Estimated by a model fitted to DFT

* rutile SnO2, nearest-neighbor pair of an In_Sn substitution and a Hf_Sn substitution: ML-estimated HSE06 binding energy at E_F = the valence band's top 0.18 eV
* β-Ga2O3 (C2/m), vacancy of Ga next to interstitial Be: estimated HSE06 equilibrium binding energy at the host's own trapped hole's level 0.47 eV
* ferroelectric orthorhombic HfO2, Ta_Hf substitution paired with interstitial cobalt: surrogate HSE06 neutral complex dissociation energy 0.55 eV
* rock-salt MgO, nearest-neighbour pair of the As-on-O substitution and the Al-on-Mg substitution: estimated HSE06 association energy for Al_Mg(+1) + As_O(-1) → Al_Mg–As_O(0) 1.04 eV